Estimated by a model fitted to DFT

ZrB12(111) [Fm-3m] on a TiRe(100) [Pm-3m] substrate by ML-r²SCAN+rVV10 → work of separation 6.18 J/m²
CuAlO2(10-10) [P63/mmc] on a TiO2(100) [P42/mnm] substrate by ML-r²SCAN+rVV10 → work of separation 1.44 J/m²
Ti(0001)/Ti-ended orthorhombic perovskite-type CaTiO3(010) interface by ML-r²SCAN+rVV10 (remark: this method failed a lab check: a work of adhesion's change between two substrates) → work of separation 3.13 J/m²
Pnma SrSnO3(010) on P63/mmc CuScO2(11-22) by ML-r²SCAN+rVV10 → work of separation 2.23 J/m²
Ca2Sn(100) [Pnma] on a SiO2(001) [I-42d] substrate by ML-r²SCAN+rVV10 → work of separation 2.74 J/m²
V3B4(112) [Immm] on a CaBr2(100) [Pnnm] substrate by ML-r²SCAN+rVV10 (remark: this method failed a lab check: work of separation) → work of separation 0.74 J/m²
Na2PtO2(011) [Immm] on an Ag4SiO4(110) [P42/n] substrate by ML-r²SCAN+rVV10 → work of separation 1.45 J/m²
Co2Si(001) [Pnma] on a CoGe2(111) [Cmce] substrate by ML-r²SCAN+rVV10 → work of separation 3.2 J/m²